Surrogate-model predictions

We ran ML-predicted r2SCAN+rVV10 on VNi<sub>3</sub> (101) deposited on ZrTe (11-20) and found that its work of separation (WoS) is 3.06 J/m^2.

We ran ML-predicted r2SCAN+rVV10 on NbP (001) deposited on BaGeF<sub>6</sub> (01-12) (remark: this method failed a lab check: work of separation) and found that its work of separation (WoS) is 1.06 J/m^2.